Estimates, from a fitted model

# ML-estimated highest Γ-point phonon frequency [THz]; ML-estimated shear modulus [GPa]; ML-estimated energy of formation [eV per atom]; ML-estimated atomic volume Ω [Å^3]; ML-estimated bulk modulus K [GPa]
LiGaH8N4 | 99.5 17.5 -0.39 9.0 26.4
Sr2CdSO6 | 32.0 36.6 -2.4 13.5 98
GaTe₄Au | 6.08 19.1 -0.21 30 33.3
Mg₀.₃Fe₀.₇O | 14.5 68 -2.0 9.9 154
Ag₃AsSe₄ | 8.05 11.5 -0.11 25 39.3
FeSi₃ | 14.4 106 -0.24 13.1 150
NiLi₆F₈ | 16.2 42.3 -3.0 9.1 66
NiTaS₃ | 12.6 30.7 -0.9 17.8 47.1
C2/m C6Ca5Nd | 32.9 39.0 -0.31 17.6 76
cubic NiSe₀.₅S₁.₅ (Pa3̄) | 13.6 52 -0.41 16.0 86
Ga₀.₂Al₀.₈F₃ | 20.9 62 -3.8 11.0 41.5
KTe₃O₈ | 24.5 38.1 -1.3 14.0 84
VFeRh | 8.53 88 -0.24 13.0 204
Rb₀.₉₇Na₀.₀₃Zn₄As₃ | 6.85 20.8 -0.38 23 37.3
Cu₂Nd₂Sb | 5.42 28.4 -0.64 23 69
Pd₂Bi₂K₄O₇ | 18.3 22.9 -1.3 17.5 42.8